These calculated values have been blurred a little, so none is exact

{"formula": "Ge", "case": "interstitial silver diffusion, 1+ charge state", "xc": "approximate DFT-r2SCAN", "ΔE_m for 3D migration [eV]": 0.07}
{"formula": "monoclinic HfO2", "case": "interstitial beryllium diffusion, 2+ charge state", "xc": "approximate DFT-HSE06", "migration barrier height along [0 0 1] [eV]": 0.19}
{"formula": "bixbyite In2O3", "case": "interstitial vanadium diffusion, 3+ charge state, unpaired electrons: 2", "xc": "approximate DFT-r2SCAN", "ΔE_m for 3D migration [eV]": 1.89}
{"formula": "monoclinic ZrO2", "case": "interstitial antimony diffusion, 5+ charge state", "xc": "approximate DFT-r2SCAN", "remark": "r2SCAN's barrier changed by -0.31 eV from the smaller supercell to the larger, so it may not be converged in the cell's size", "migration barrier height along [1 0 1] [eV]": 2.88}